Machine-learning estimates, not calculations

4H-SiC, one O atom in place of a host C atom directly beside Bi occupying one C site | surrogate HSE06 | defect-pair binding energy for Bi_C(+1) + O_C(0) → Bi_C–O_C(+1): 1.6 eV
zinc-blende GaP (F-43m), N on P's site next to interstitial Cu | surrogate HSE06 | binding energy, neutral complex from neutral partners: 0.43 eV
α-Al2O3, Li on Al's site next to Ni on Al's site | ML-HSE06 (remark: shallow levels aren't counted) | ε(-1/-2) referenced to the valence band edge: 2.09 eV
bixbyite Y2O3, nearest-neighbor pair of an extra, interstitial H atom and Sb on the Y site | ML-predicted HSE06 | equilibrium binding energy at mid-gap: 0.09 eV
wurtzite GaN, O at a site normally held by N immediately neighbouring the Na_Ga substitutional defect | ML-estimated HSE06 (remark: shallow levels aren't counted) | transition level below conduction band (0/-1): 2.51 eV
Sc2O3 (Ia-3), F_i, q = -1, bixbyite | ML-predicted r2SCAN | diffusion barrier: 1.44 eV
zinc-blende GaAs, Mo_Ga substitutional defect next to As occupying one Ga site | ML-predicted HSE06 (remark: shallow levels aren't counted) | position of the +2/+1 level above the VBM: 0.35 eV
2H-WS2 (P63/mmc), Ge on the W sublattice next to interstitial O | ML-estimated HSE06 | binding energy (positive if they attract) (between neutral defects): 0.3 eV
m-HfO2, Cd_Hf-Ta_Hf complex | ML-HSE06 (remark: shallow levels aren't counted) | -1/-2 thermodynamic level below the CBM: 0.66 eV
h-BN (P63/mmc), Al in place of one B atom paired with Ni in place of one B atom | ML-HSE06 (remark: shallow levels aren't counted) | energy of the -2/-3 transition above the valence band top: 5.45 eV
α-quartz SiO2 (P3221), As_Si substitutional defect directly beside K occupying one Si site | ML-predicted HSE06 | binding energy (Fermi level at the conduction band's bottom): -2.81 eV
2H-AlN, Ti_Al substitutional defect and the Mn_Al substitutional defect side by side | estimated HSE06 | binding energy of the complex formed via Mn_Al(-1) + Ti_Al(+1) → Mn_Al–Ti_Al(0): 0.77 eV
m-ZrO2, vanadium interstitial defect neighboring a vanadium interstitial defect | ML-predicted HSE06 | Eb (> 0 is attractive) for n-type limit, EF = Ec: 0.81 eV
zircon-type HfSiO4, Mg substituting for Hf adjacent to a single Ta atom replacing Si | ML-predicted HSE06 (remark: shallow levels aren't counted) | transition level below conduction band (-2/-3): 0.62 eV
HfZrO4 (Pc), Zn on the Zr sublattice adjacent to B substituting for Zr, an ordered alloy | estimated HSE06 (remark: shallow levels aren't counted) | transition level above valence band (-1/-3): 1.66 eV
beta-Ga2O3, Ge_Ga substitutional defect paired with C occupying one O site at nearest-neighbour distance | surrogate HSE06 | fixed-charge binding energy (q = +1): 0.35 eV